Estimates, from a fitted model

ML-estimated fundamental gap [electronvolts]
Fe$_{2}$Se$_{3}$S$_{12}$ = 1.52
Bi(ClO$_{3}$)$_{3}$ = 4.60
ZrSb$_{2}$O$_{7}$ = 3.77
orthorhombic YNaHfS$_{4}$ (#74) = 2.52
MnBiBrO$_{2}$ = 2.39
ZnCu$_{2}$Te$_{4}$As = 0.75
Sb$_{2}$S$_{0.95}$Se$_{2.05}$ = 1.25
Cs2MgSn3S8 = 2.61
La2Er6Al3Co3S21 = 1.46
Al0.65In0.35N = 3.44
Ba2InSe4 = 2.03
NaY0.95La0.05S2 = 3.91
Al$_{1.02}$In$_{1.96}$Ga$_{1.02}$P$_{1.2}$As$_{2.8}$ = 1.55
Al1.02In1.96Ga1.02P2.8As1.2 = 1.97
Ba$_{3}$Au$_{2}$N$_{4}$ = 0.90
Al0.95Ga0.05As0.8Sb0.2 = 1.77